# Surrogate-model predictions for materials that may not exist (not simulated directly)

We ran ML-r2SCAN+rVV10 on K₂AsBr₃F₂ (P-1) and found that its cohesive energy is 3.15 eV/atom.
We ran ML-DFT (r2SCAN) on GaPt₂La (P6₃/mmc) and found that its cohesive energy is 5.61 eV/atom.
When Ni₂MgGe (P6₃/mmc) is calculated with ML-DFT (r2SCAN), the cohesive energy is 3.97 eV/atom.
We ran ML-DFT (r2SCAN) on AlNi₂Ta (I4/mmm) and found that its cohesive energy is 5.67 eV/atom.
We ran ML-DFT (r2SCAN) on HgNa₂GeTe₂S₂ (P1) and found that its cohesive energy is 2.77 eV/atom.
We ran ML-DFT (r2SCAN) on Pt8In2Sb (P4/mmm) and found that its cohesive energy is 5.22 eV/atom.
We ran ML-r2SCAN+rVV10 on Ga₂NiMg (Cmcm) and found that its cohesive energy is 3.55 eV/atom.
When C₁₄H₁₄N₂O₄S (P-1) is calculated with ML-r2SCAN+rVV10, the cohesive energy is 4.95 eV/atom.
When In₂RbCsS₄ (C2/c) is calculated with ML-DFT (r2SCAN), the cohesive energy is 3.40 eV/atom.
We ran ML-DFT (r2SCAN) on PtNiNb (Pmmm) and found that its cohesive energy is 6.09 eV/atom.
We ran ML-DFT (r2SCAN) on Hf4AlAs (I422) and found that its cohesive energy is 6.00 eV/atom.
We ran ML-DFT (r2SCAN) on Ga₂Mn₂Ca (I4/mmm) and found that its cohesive energy is 3.20 eV/atom.
We ran ML-DFT (r2SCAN) on TiFeBe2 (Fm-3m) and found that its cohesive energy is 4.27 eV/atom.
We ran ML-DFT (r2SCAN) on Pd₃MgS₄ (I4/mmm) and found that its cohesive energy is 3.84 eV/atom.
When In₄C₂OF₂ (P6₃mc) is calculated with ML-DFT (r2SCAN), the cohesive energy is 4.10 eV/atom.
We ran ML-DFT (r2SCAN) on Al₄Ag₇Mg (P-3m1) and found that its cohesive energy is 3.08 eV/atom.